Estimated by a model fitted to DFT

Compound; Space group; System; Theory; Result
diamond cubic elemental silicon; Fd3̄m; pair made of a substitutional silver atom and an interstitial cobalt atom (Ag_Si–Coᵢ); ML-HSE; E_bind (isolated defects minus complex) for Ag_Si⁻ + Coᵢ⁰ ⇌ (Ag_Si–Coᵢ)⁻ 1.39 eV
4H-SiC; P63mc; Se on C's site next to interstitial Cl; ML-predicted HSE; E_bind (isolated defects minus complex) for Se_C²⁺ + Clᵢ⁻ ⇌ (Se_C–Clᵢ)⁺ 1.13 eV